Estimates for ideal, clean interfaces

ZrC (100) [Fm3̄m]/Sr₃Ti₂O₇ (001) [I4/mmm] | ML-r²SCAN+rVV10 (remark: this method failed a lab check: work of separation) | work of separation: 0.82 J/m²
BaTiO₃ (100) [Amm2]/LaOF (100) [P4/nmm] | ML-r²SCAN+rVV10 | work of separation: 2.06 J/m²
FeCo (110) [Pm3̄m]/Ca₃WO₆ (001) [P2₁/c] | ML-r²SCAN+rVV10 (remark: this method failed a lab check: work of separation) | work of separation: 1.4 J/m²
ZrB₂ (101̄1) [P6/mmm]/Li₂AgSb (100) [F4̄3m] | ML-r²SCAN+rVV10 (remark: this method failed a lab check: work of separation) | work of separation: 2.17 J/m²
Tc (0001) [P6₃/mmc]/PtGe₂ (010) [Pnnm] | ML-r²SCAN+rVV10 | work of separation: 3.13 J/m²
Co (110) [Fm3̄m]/Cu₂SnTe₃ (101) [Imm2] | ML-r²SCAN+rVV10 | work of separation: 2.18 J/m²
LiPb (112̄0) [R3̄m]/BAs (110) [F4̄3m] | ML-r²SCAN+rVV10 (remark: this method failed a lab check: work of separation) | work of separation: 1.09 J/m²
LaPO₄ (001) (monazite type)–Ir (001) interface | ML-r²SCAN+rVV10 (remark: this method failed a lab check: a work of adhesion's change between two substrates) | work of separation: 0.94 J/m²
Ibam Ti6Ge5(010) on I4/m Hf5Te4(100) | ML-r²SCAN+rVV10 | work of separation: 0.99 J/m²
Mo₅Si₃ (100) [I4/mcm]/PtS (001) [P4₂/mmc] | ML-r²SCAN+rVV10 (remark: this method failed a lab check: work of separation) | work of separation: 2.81 J/m²
Sb₂Te₂Se (0001) [R3̄m]/YI₃ (0001) [R3̄] | ML-r²SCAN+rVV10 | work of separation: 0.22 J/m²
PrH₂ (111) [Fm3̄m]/InF₃ (0001) [R3̄c] | ML-r²SCAN+rVV10 (remark: this method failed a lab check: work of separation) | work of separation: 2.16 J/m²